ML estimates for materials that may not exist.

1. CaGaIn5 (space group P4/mmm): ML-r2SCAN VLT (10 nm film) 18.3 %